Estimated by a model fitted to DFT

* Bi(01-12) on top of Hf₂Si(001): estimated r2SCAN+rVV10 work per unit area to separate the interface into two free surfaces 2.66 J/m²
* Zr₉S₂(001) on top of CoSi(100): estimated r2SCAN+rVV10 work per unit area to separate the interface into two free surfaces 3.93 J/m²